NiZnPbO₄ (RT): ML-estimated bulk modulus = 196 GPa